Neural-network predictions for known or invented materials.

1. monoclinic K4CuTc2Ge2O14 (P2_1): ML-r²SCAN0 (remark: without LO-TO splitting) maximum zone-center phonon frequency (no LO-TO splitting) 988 cm-1
2. FrRb4KSb2 (P-6m2): ML-r²SCAN+rVV10 predicted band gap 0.39 eV
3. Ni (111)/LaOBr (001) (matlockite structure) interface: ML-r²SCAN+rVV10 (remark: this method failed a lab check) work of separation 0.53 J/m^2
4. amorphous In70Te18W12 oxide: ML-r²SCAN (remark: a learned potential made the glass) static dielectric constant 17.3
5. CrMn2GeN (I4/mcm): ML-HSE06 predicted band gap 0.00 eV
6. orthorhombic FeSe2 (101) covered by hexagonal V2AlC (0001): ML-r²SCAN+rVV10 with HSE06 band edges (remark: this method failed a lab check) n-type Schottky barrier height 1.02 eV
7. hexagonal YNiAl (P-62m), neutral V_Ni, μ_Ni at the Ni-rich limit: ML-r²SCAN formation enthalpy 1.26 eV
8. monoclinic Nb3Te4 (C2/m): ML-r²SCAN predicted band gap 0.00 eV
9. orthorhombic CaZn2(BO3)2 (Cmcm): ML-r²SCAN (remark: without LO-TO splitting) maximum zone-center phonon frequency (no LO-TO splitting) 1332 cm-1
10. tetragonal InGaAs2 (100) [zincblende (110)] covered by cubic ZrMo2 (100): ML-r²SCAN+rVV10 with HSE06 band edges (remark: this method failed a lab check) n-type Schottky barrier height 0.10 eV
11. tetragonal MgThN4 (P4/mmm): ML-r²SCAN shear modulus 54 GPa
12. TaMoN on top of AlGaN2 (0001): ML-r²SCAN with HSE06 band edges (remark: this method failed a lab check) n-type Schottky barrier height 1.39 eV